Machine-learning estimates, not calculations

## wurtzite zinc(II) oxide, Cl dopant on an O site neighboring a Zr dopant on a Zn site
ML-HSE results
E_bind (neutral defects, > 0 is attractive): -1.27 eV

## MgO (space group Fm-3m), Sb on Mg's site next to Sn on Mg's site
ML-estimated HSE results
E_bind (Sb_Mg^{+} + Sn_Mg^{0} → (Sb_Mg-Sn_Mg)^{+}, > 0 is attractive): 0.43 eV

## cubic indium(III) oxide, Ca dopant on an In site neighboring Be at an interstitial site
ML-predicted HSE results
E_bind (neutral defects, > 0 is attractive): 3.24 eV

## germanium-I, substitutional B atom neighboring a substitutional Fe atom
surrogate HSE results
E_bind (B_Ge^{-} + Fe_Ge^{0} → (B_Ge-Fe_Ge)^{-}, > 0 is attractive): 0.04 eV